Approximate values from a learned model for possibly hypothetical materials:

ML-DFT (r2SCAN) run on amorphous Zr67Pb33 oxide (remark: a learned potential made the glass) finished: static dielectric constant = 23.5
ML-r2SCAN+rVV10 run on amorphous Ge₁₅Sb₃₆Te₄₉ (remark: a learned potential made the glass) finished: formation energy = 0.05 eV/atom
ML-DFT (r2SCAN) run on amorphous Si₀.₆₇Al₀.₃₃OxNy (N/(N+O) = 0.4) (remark: a learned potential made the glass) finished: formation energy = -2.15 eV/atom
ML-DFT (r2SCAN) run on YCoAl [P6̄2m, hexagonal] finished: formation energy = -0.32 eV/atom